## aluminum (Al) [Fm-3m, No. 225], dilute-limit Au incorporation
ML-DFT-r2SCAN results
heat of solution from its element: -0.47 eV